Estimates from a network trained on simulations for real and hypothetical materials (not calculations)

Sn(100) on CaWO4(001) (scheelite structure)
functional: ML-r2SCAN+rVV10
remark: this method failed a lab check
work of separation: 0.32 J/m²

Cu(001)/Hf-terminated HfB₂(0001) (aluminium diboride type) interface
functional: ML-r2SCAN+rVV10
remark: this method failed a lab check
work of separation: 4.31 J/m²